A fitted model's guesses (not first-principles results).

ML-r²SCAN+rVV10 run on Pm-3m SrZrO3(100) on P63/mmc BaAgP(10-10) (remark: this method failed a lab check) finished: work per unit area to separate the interface into two free surfaces = 0.80 J/m²
ML-r²SCAN+rVV10 run on cubic KCl(100)/cubic BP(111)B junction, fit 2 (remark: this method failed a lab check) finished: work per unit area to separate the interface into two free surfaces = 0.24 J/m²
ML-r²SCAN+rVV10 run on Fd-3m Bi2Sn2O7(110) on Fd-3m C(111) (remark: this method failed a lab check) finished: work per unit area to separate the interface into two free surfaces = 2.18 J/m²
ML-r²SCAN+rVV10 run on cubic CoSi(100)/cubic V3Si(110) junction (remark: this method failed a lab check) finished: work per unit area to separate the interface into two free surfaces = 5.13 J/m²
ML-r²SCAN+rVV10 run on cubic LaSe(100)/cubic MgAl2O4(100) junction, fit 2 (remark: this method failed a lab check) finished: work per unit area to separate the interface into two free surfaces = 1.82 J/m²
ML-r²SCAN+rVV10 run on P63/mmc Pt2B(0001) on Fm-3m Rb2O(111) (remark: this method failed a lab check) finished: work per unit area to separate the interface into two free surfaces = 0.74 J/m²
ML-r²SCAN+rVV10 run on orthorhombic Sr2Sn(001)/perovskite NdScO3(100) junction (remark: this method failed a lab check) finished: work per unit area to separate the interface into two free surfaces = 1.04 J/m²
ML-r²SCAN+rVV10 run on bcc Ra(110)/cubic Nb3Pt(100) junction, fit 3 (remark: this method failed a lab check) finished: work per unit area to separate the interface into two free surfaces = 1.83 J/m²
ML-r²SCAN+rVV10 run on R-3m PtTe(0001) on Fm-3m HoTe(100) (remark: this method failed a lab check) finished: work per unit area to separate the interface into two free surfaces = 1.05 J/m²
ML-r²SCAN+rVV10 run on cubic SrMnO3(100)/loellingite FeAs2(101) junction (remark: this method failed a lab check) finished: work per unit area to separate the interface into two free surfaces = 2.52 J/m²
ML-r²SCAN+rVV10 run on β-Mo2N(001)/WC-type MoP(0001) junction, fit 3 (remark: this method failed a lab check) finished: work per unit area to separate the interface into two free surfaces = 4.51 J/m²
ML-r²SCAN+rVV10 run on fcc Al(100)/defect chalcopyrite ZnAl2Se4(100) junction (remark: this method failed a lab check) finished: work per unit area to separate the interface into two free surfaces = 0.56 J/m²
ML-r²SCAN+rVV10 run on F-43m ZnS(110) on P42/m PdS(001) (remark: this method failed a lab check) finished: work per unit area to separate the interface into two free surfaces = 0.64 J/m²
ML-r²SCAN+rVV10 run on cubic LaCd(110)/orthorhombic Si2CN4(100) junction (remark: this method failed a lab check) finished: work per unit area to separate the interface into two free surfaces = 1.83 J/m²
ML-r²SCAN+rVV10 run on monoclinic HfTe3(001)/orthorhombic MoO3(100) junction (remark: this method failed a lab check) finished: work per unit area to separate the interface into two free surfaces = 0.28 J/m²
ML-r²SCAN+rVV10 run on tetragonal Hf2Ge(101)/rhombohedral Bi2Te3(0001) junction (remark: this method failed a lab check) finished: work per unit area to separate the interface into two free surfaces = 1.47 J/m²
ML-r²SCAN+rVV10 run on orthorhombic Ca2Sn(001)/tetragonal Sr4P2O(101) junction (remark: this method failed a lab check) finished: work per unit area to separate the interface into two free surfaces = 1.12 J/m²
ML-r²SCAN+rVV10 run on Fm-3m HoTe(100) on Pnma YScO3(001) (remark: this method failed a lab check) finished: work per unit area to separate the interface into two free surfaces = 1.19 J/m²
ML-r²SCAN+rVV10 run on P43212 ZnP2(001) on C2/c LuNbO4(010) (remark: this method failed a lab check) finished: work per unit area to separate the interface into two free surfaces = 0.59 J/m²
ML-r²SCAN+rVV10 run on I4/mcm Mo2B(001) on I41/amd Mg2NF(101) (remark: this method failed a lab check) finished: work per unit area to separate the interface into two free surfaces = 1.70 J/m²
ML-r²SCAN+rVV10 run on cubic SnTe(100)/monoclinic Bi2In4S9(001) junction (remark: this method failed a lab check) finished: work per unit area to separate the interface into two free surfaces = 0.51 J/m²
ML-r²SCAN+rVV10 run on I-42d MgSiAs2(101) on Pnma SrNbO3(010) (remark: this method failed a lab check) finished: work per unit area to separate the interface into two free surfaces = 1.52 J/m²
ML-r²SCAN+rVV10 run on cubic Ba3SnO(110)/hexagonal Ni3N(0001) junction (remark: this method failed a lab check) finished: work per unit area to separate the interface into two free surfaces = 1.60 J/m²
ML-r²SCAN+rVV10 run on R-3m CuAlO2(01-12) on Pnma LaYO3(100), fit 2 (remark: this method failed a lab check) finished: work per unit area to separate the interface into two free surfaces = 1.33 J/m²